Calculated results with some random noise added

| Compound | Space group | System | Functional | Transition level above valence band (0/-2) [eV] |
|---|---|---|---|---|
| HfO2 | Pca21 | Sc_Hf-Sc_Hf pair | approximate HSE06 | 0.86 |